According to ML-DFT (r2SCAN), La2Ag2O2SeTe (space group P4mm) has a Poisson ratio (ν) of 0.29.
According to ML-DFT (r2SCAN), rhombohedral ZnCN2 (space group R-3m, no. 166) (for T = 300 K) has a median vg of heat-carrying phonons of 3.9 km s⁻¹.
According to ML-DFT (r2SCAN), monoclinic Sr-Fe-In compound Sr3Fe4In2 (space group C2/m, no. 12) has a vt of 2.0 km s⁻¹.
At the ML-DFT (r2SCAN) level, trigonal YGdTeO6 (space group P-31c, no. 163) shows a κ_min of 1.2 W m-1 K-1.
According to ML-r2SCAN+rVV10 shifted to the HSE06 gap, Sr6As2PI3 (space group C2/m) has a n∞ of 2.3.
At the ML-DFT (PBEsol) level, tetragonal BaCo2C2 (barium cobalt carbide) (space group P4/mbm, no. 127) shows a net magnetization of 0.00 μB per atom.
According to ML-DFT (r2SCAN), ZnGa12Al7 (space group R-3) has an interband contribution to ε2 at 1 eV of 104.
According to ML-DFT (r2SCAN), monoclinic Zr-Au-Cu compound Zr3Au7Cu4 (space group C2/m, no. 12) has a C12 of 127 GPa.